{"formula": "Sr2SnS4(021)", "sg": "Pnma", "xc": "ML-r²SCAN", "surface formation energy [J/m²]": 0.54}